Estimates, from a fitted model

For each compound: ML-estimated band gap E_g [eV]; ML-estimated melting temperature [K]
CdMgGe<sub>2</sub>As<sub>3.88</sub>Sb<sub>0.12</sub> 1.07 980
Rb2Ca4PdN4Cl2 1.56 1200
Ag3TaS4 [I-43m] 2.39 1100
La<sub>4</sub>TaCl<sub>3</sub>O<sub>7</sub> 4.57 2000
BOCl0.96I0.04 6.77 410
Rb<sub>3</sub>Nb<sub>2</sub>S<sub>10.98</sub>Se<sub>0.02</sub> 2.03 930
TeMn<sub>2</sub>S 2.15 1400
CsBe3Sn2O6 3.50 1300
ZrGe<sub>0.99</sub>Si<sub>0.01</sub>O<sub>4</sub> [No. 88] 5.51 1900
Ca<sub>2</sub>ZnAs<sub>2</sub> [No. 36] 1.50 1500
NaGd(GeTe<sub>3</sub>)<sub>2</sub> 0.75 910
Sr<sub>0.8</sub>Ca<sub>0.2</sub>O 5.56 2500
Cs<sub>2</sub>SnI<sub>0.87</sub>Br<sub>5.13</sub> 2.27 790
In4PtSe7 1.34 1200
As<sub>1.6</sub>P<sub>0.4</sub>Se<sub>3</sub> 1.91 640
Ca2Na2S3O12 7.48 1100